Estimates for ideal, clean interfaces

ML-estimated r²SCAN+rVV10 run on I-42d zinc germanium arsenide (100) with a Pnnm iron diphosphide (101) overlayer finished: separation work = 1.7 J/m^2
ML-estimated r²SCAN+rVV10 run on P-3m1 Ta2C(01-11) on P42/mnm IrO2(101) finished: separation work = 4.3 J/m^2
ML-estimated r²SCAN+rVV10 run on Pmmn Cu3Sn(021) with a P63/mmc technetium(10-10) overlayer finished: separation work = 4 J/m^2
ML-estimated r²SCAN+rVV10 run on Pm-3m potassium magnesium fluoride (110) with a Pm-3m YMg(100) overlayer (remark: this method failed a lab check: work of separation) finished: separation work = 1 J/m^2
ML-estimated r²SCAN+rVV10 run on P6/mmm tantalum diboride (10-11) with a P6/mmm ThNi2(10-11) overlayer finished: separation work = 3.2 J/m^2
ML-estimated r²SCAN+rVV10 run on hafnium(0001)/orthorhombic perovskite-structured calcium titanate (100) interface (remark: this method failed a lab check: a work of adhesion's change between two substrates) finished: ideal work of separation (W_sep) = 2.6 J/m^2
ML-estimated r²SCAN+rVV10 run on P-3m1 PdTe2(0001) on I4/mcm Hf2Ge(211) finished: separation work = 2 J/m^2
ML-estimated r²SCAN+rVV10 run on I-4 trinickel phosphide (110) with an I41/amd tungsten monoboride (112) overlayer finished: separation work = 3.4 J/m^2